Estimates, from a fitted model

Key facts about NiCa2O2Br2
• ML-estimated highest phonon frequency: 582 cm⁻¹
The material of interest, Cs2LiInBr6, has an ML-estimated highest Γ-point phonon frequency of 238 cm⁻¹.
Correction: the ML-estimated highest phonon frequency of CdIn2S3.8Se0.2 is 360 cm⁻¹.
For RhEuBa3O6, the room-temperature ML-estimated highest phonon frequency is 680 cm⁻¹.
Ce3NiAlS7 exhibits an ML-estimated highest phonon frequency of 430 cm^-1.